Estimates for ideal, clean interfaces

crystal	functional	remark	work of separation [J/m²]
orthorhombic BaNb2O6(010) covered by cubic Laves phase HfMo2(110)	ML-predicted r2SCAN+rVV10	this method failed a lab check: work of separation	2.27
Co(0001)/WO3(010) (monoclinic tungsten trioxide type)	ML-predicted r2SCAN+rVV10	this method failed a lab check: a work of adhesion's change between two substrates	1
P4/nmm LaOF(100) on I41/a SrMoO4(001)	ML-predicted r2SCAN+rVV10	-	0.62
Pm-3m LaMg(100) on Im-3m Nb(100)	ML-predicted r2SCAN+rVV10	-	2.29
orthorhombic V2MoO8(010) covered by orthorhombic KAuO2(011)	ML-predicted r2SCAN+rVV10	-	0.98
tetragonal TiAl3(001) covered by cubic ScB12(100)	ML-predicted r2SCAN+rVV10	-	4.26
Pm-3m LaSn3(100) on Pm-3m NbO(100)	ML-predicted r2SCAN+rVV10	-	2.58
tetragonal AlInP2(100) [zincblende (110)] covered by orthorhombic LaGaO3(100)	ML-predicted r2SCAN+rVV10	-	2.04